Rough figures, taken from calculations and perturbed at random

alpha-alumina, N on the O site paired with Hf on the Al site (NO–HfAl) by approximate HSE06 -> double acceptor level (−/2−) above E_v 7.82 eV
wurtzite aluminum nitride in P6_3mc, #186, Ca on the Al site paired with Be on the Al site (CaAl–BeAl) by approximate HSE06 -> pairing energy (positive if bound) for (Be_Al-Ca_Al)^- formed from Be_Al^- + Ca_Al^0 0.52 eV
β-gallium oxide in C2/m, #12, Hf on the Ga site paired with C on the O site (HfGa–CO) by approximate HSE06 (remark: C_O–Hf_Ga(+5) may not be converged; the host may rearrange around C_O–Hf_Ga(+3); the host may rearrange around C_O–Hf_Ga(+5)) -> transition level (5+/3+) below E_c 2.16 eV
cubic carbon in Fd-3m, #227, H in an interstitial position paired with a single vacancy (H_i–Vac_C) by approximate HSE06 -> donor level (+/0) above E_v 0.62 eV